Properties predicted by machine learning for materials that may not exist (not first-principles results).

Crystal & Symmetry & System & Theory & Antisite pair formation energy (nearby sites) [eV] \\
\hline
Nd3SbO7 & Cmcm & Nd and Sb on each other's sites, charge: 0 & ML-DFT (r2SCAN) & 2.88 \\
Ti4Nb3Pd & Pmmm & Nb and Ti on each other's sites, charge: 0 & ML-DFT (r2SCAN) & -0.04 \\
BiCeS3 & Pnma & Bi and Ce on each other's sites, charge: 0 & ML-r2SCAN+rVV10 & 1.05 \\
CaInIrO6 & P-31c & Ca and In on each other's sites, charge: 0 & ML-DFT (r2SCAN) & 0.39 \\
Fe3Pb2 & R-3m & Fe and Pb on each other's sites, charge: 0 & ML-DFT (r2SCAN) & 1.84 \\
SrFeIrSi2 & I-4m2 & Fe and Ir on each other's sites, charge: 0 & ML-DFT (r2SCAN) & 0.18 \\
V6In4B3C & C222 & In and B on each other's sites, charge: 0 & ML-DFT (r2SCAN) & 3.74 \\
TiPd & P4/nmm & Pd and Ti on each other's sites, charge: 0 & ML-DFT (r2SCAN) & 1.43 \\
YRuSn3 & Pm-3n & Y and Sn on each other's sites, charge: 0 & ML-DFT (r2SCAN) & 1.17 \\
Ti3Pd2C2 & R-3m & Ti and C on each other's sites, charge: 0 & ML-DFT (r2SCAN) & 6.25 \\
Mg3(PO4)F3 & R3 & F and O on each other's sites, charge: 0 & ML-DFT (r2SCAN) & 1.90 \\
SeMoIn4 & Pmma & In and Mo on each other's sites, charge: 0 & ML-DFT (r2SCAN) & 2.53 \\
Y2Pd4GaSn3 & P-4m2 & Ga and Sn on each other's sites, charge: 0 & ML-DFT (r2SCAN) & -0.06 \\
SrSe & P42/mmc & Sr and Se on each other's sites, charge: 0 & ML-DFT (r2SCAN) & 8.34 \\
Lu8AlB3O17 & P-1 & Al and B on each other's sites, charge: 0 & ML-DFT (r2SCAN) & 1.19 \\
Fr2LuScHgO5 & Ibca & Sc and Lu on each other's sites, charge: 0 & ML-DFT (r2SCAN) & -0.02 \\
MgMn2 & P6_3/mmc & Mn and Mg on each other's sites, charge: 0 & ML-DFT (r2SCAN) & 0.68 \\
Hf9GaGe9C4 & P-1 & Ga and Hf on each other's sites, charge: 0 & ML-DFT (r2SCAN) & 2.90 \\
ScGe & Pm-3m & Ge and Sc on each other's sites, charge: 0 & ML-DFT (r2SCAN) & 2.19 \\
Y2Pd3Ag4 & C2/m & Y and Pd on each other's sites, charge: 0 & ML-DFT (r2SCAN) & 1.89 \\
SrRu2 & P6_3/mmc & Ru and Sr on each other's sites, charge: 0 & ML-DFT (r2SCAN) & 3.34 \\
MoPdN & P-62m & Mo and Pd on each other's sites, charge: 0 & ML-DFT (r2SCAN) & 2.42 \\
Co3BiSe4 & I-42m & Co and Bi on each other's sites, charge: 0 & ML-DFT (r2SCAN) & 1.80 \\
LiNi2Si4 & R-3m & Ni and Si on each other's sites, charge: 0 & ML-DFT (r2SCAN) & 1.63 \\